# Predictions of a model fitted to DFT for real and hypothetical materials

elemental iron (space group Im-3m), Pt at infinite dilution / ML-r²SCAN / E_sol relative to the pure solute element: -0.25 eV
MoSi2(110)/ML MoTe2 contact / ML-r2SCAN+rVV10 / ideal work of separation (unrelaxed): 0.92 J/m²
Al1 Sc3 Tc16 Zr4 (space group P3m1) / ML-PBEsol / estimated band gap: 0.00 eV
PtTe/ML BiOCl contact / ML-r2SCAN+rVV10 / ideal work of separation (unrelaxed): 0.23 J/m²
amorphous Sb18As2Te65Se15 / ML-r2SCAN+rVV10 (remark: a learned potential made the glass) / volumetric mass density: 5.68 g cm⁻³
Cd(0001)/ML SnSe contact / ML-r2SCAN+rVV10 with HSE06 band edges (remark: this method failed a lab check) / Φ_Bn: 0.56 eV
H6C8BrClO8 (space group P-1) / ML-r²SCAN (remark: without LO-TO splitting) / ω_max(Γ): 3431 cm^-1
amorphous Al44Y41Ni15 oxide / ML-r2SCAN+rVV10 (remark: a learned potential made the glass) / volumetric mass density: 4.38 g cm⁻³
V12Co5Ni3Pt10 (space group P-3m1) / ML-r²SCAN / formation energy from the elements: -0.38 eV atom⁻¹
Bi1 In1 O8 Ta2 (space group P2/c) / ML-r²SCAN (remark: without LO-TO splitting) / ω_max(Γ): 832 cm^-1
RuAl(110) on WSi2(110) (molybdenum disilicide structure) / ML-r2SCAN+rVV10 (remark: this method failed a lab check) / W_sep: 4.47 J/m²
Ag2 Ga1 In1 O4 (space group P-3m1), Ag-site vacancy / ML-r2SCAN with HSE06 band edges (remark: further charges may be stable) / E(0/−) - E_VBM: 0.15 eV